Machine-learning estimates, not calculations

Crystal & Space group & System & Functional & Remark & Result \\
\hline
wurtzite gallium nitride & P6$_{3}$mc, no. 186 & pair made of the Ga self-interstitial and a Co interstitial defect & estimated HSE & shallow levels aren't counted & E(5+/4+) - E$_{VBM}$ 0.51 eV \\
3C-SiC & F-43m & Ga on Si's site next to interstitial Li & ML-predicted HSE & - & complex binding energy (> 0 is attractive) for p-type limit, E$_{F}$ = E$_{v}$ 0.44 eV \\